Surrogate-model predictions

monoclinic HfO$_2$ in P2$_1$/c, Mg–Lu complex (MgHf–LuHf) by surrogate hybrid DFT (HSE06) => binding energy (positive if they attract) (between neutral defects) 0.86 eV